Estimates, from a fitted model

The ML-estimated Debye characteristic temperature of BaSr2WO6 takes the value 321 kelvins.
The ML-estimated shear modulus G of Nb2PbC (niobium lead carbide) takes the value 66 GPa.
The ML-estimated band gap E_g of BeZrN2 (beryllium zirconium nitride) (Pna21) takes the value 2.92 eV.
The ML-estimated bulk modulus B of K2SrCu2F8 (potassium strontium copper fluoride) takes the value 77 GPa.
The ML-estimated bulk modulus B of Rh0.26Ni0.74Sb3 (rhodium nickel antimonide) takes the value 103 GPa.
The ML-estimated Debye characteristic temperature of Sc2SnB2Rh5 takes the value 640 kelvins.
The ML-estimated index of refraction of NaCr0.96Co0.04Si2O6 takes the value 1.77.
The ML-estimated energy of formation of Hf11Ge8 (hafnium germanide) takes the value -0.78 eV/atom.
The ML-estimated highest phonon frequency of NbIrSe4 (niobium iridium selenide) takes the value 330 cm⁻¹.
The ML-estimated band gap E_g of Li0.23Cu1.77ZnSnSe4 (I-4) takes the value 0.95 eV.
The ML-estimated electron work function of intermetallic Ho0.25Tm0.75 takes the value 3.40 eV.
The ML-estimated elastic constant C33 of Lu2NiAl4Ge2 (lutetium nickel aluminum germanide) takes the value 150 GPa.
The ML-estimated melting point of Rb2Si5Pd3 takes the value 1155 K.
The ML-estimated band gap E_g of In0.48Bi2Te4Pd0.52 takes the value 0.32 eV.
The ML-estimated lattice thermal conductivity of Fe1.06Ni1.94P (iron nickel phosphide) takes the value 3.9 W/(m K).
The ML-estimated thermal conductivity of Cr1.8CuSn0.2S4 (chromium copper tin sulfide) takes the value 0.0270 W/(cm K).